Estimated by a model fitted to DFT

[estimated r²SCAN] 4H-silicon carbide (space group #186), As hopping between interstitial positions, q = -1: migration barrier = 1.79 eV